Machine-learning estimates, not calculations

formula  space group  system  method  remark  result
monoclinic ZrO2  P2_1/c  interstitial W diffusion, +3 charge state  ML-HSE  -  migration barrier 2.71 eV
beta-SiC  -  vacancy-Ba pair (V(Si)–Ba(Si))  ML-HSE  shallow levels aren't counted  E(-2/-1) - E_VBM 1.7 eV
monoclinic HfO2  P21/c  Ca on Hf's site next to interstitial Fe  ML-HSE  -  Eb (energy cost of separating the pair) for (Ca(Hf)-Fe(i))[+1] from Ca(Hf)[-2] + Fe(i)[+3] 2.1 eV
monoclinic Ga2O3  -  Li-La pair (Li(Ga)–La(Ga))  ML-HSE  -  Eb (energy cost of separating the pair) for (La(Ga)-Li(Ga))[-1] from La(Ga)[0] + Li(Ga)[-1] 0.62 eV
hexagonal GaN  -  Na-Y pair (Na(i)–Y(Ga))  surrogate HSE  -  Eb (energy cost of separating the pair) for (Y(Ga)-Na(i))[+1] from Y(Ga)[0] + Na(i)[+1] 0.12 eV
Al2O3  C2/m  Ag migration by the interstitial mechanism, θ-phase, charge 0  estimated r²SCAN  -  migration barrier 0.16 eV